Surrogate-model predictions

## Pmmn CuTe(001) on Pnma BaCu2S2(001)
estimated r2SCAN+rVV10 results
remark: this method failed a lab check: work of separation
ideal work of separation: 0.6 J/m²

## La(111) on W-ended W2B(001) (CuAl2 structure)
estimated r2SCAN+rVV10 results
remark: this method has passed no lab check, and failed one on pairs that react
ideal work of separation: 3.2 J/m²

## P-4m2 AlInP2(112) [zincblende (110)] on Pnma YScO3(001)
estimated r2SCAN+rVV10 results
ideal work of separation: 1.8 J/m²

## Na(110) on MoB2(10−14) (rhombohedral MoB2 structure)
estimated r2SCAN+rVV10 results
remark: this method has passed no lab check, and failed one on pairs that react
ideal work of separation: 1.6 J/m²

## tetragonal CrO₂(100) on cubic GaN(110)
estimated r2SCAN+rVV10 results
remark: this method failed a lab check: work of separation
ideal work of separation: 1.1 J/m²

## Pm-3m ScAl3(111) on Pnma BaBr2(001)
estimated r2SCAN+rVV10 results
remark: this method failed a lab check: work of separation
ideal work of separation: 0.5 J/m²

## orthorhombic Zr₂Se(110) on orthorhombic TiSi(001)
estimated r2SCAN+rVV10 results
ideal work of separation: 3.3 J/m²

## Zr(0001) on B-ended MgB2(10−14) (aluminium diboride structure)
estimated r2SCAN+rVV10 results
remark: this method has passed no lab check, and failed one on pairs that react
ideal work of separation: 3.5 J/m²